Crystal; Theory; Remark; Work of separation [J/m²]
interface between Ir (111) and Nb2C (01−12); ML-r²SCAN+rVV10; this method failed a lab check; 4.49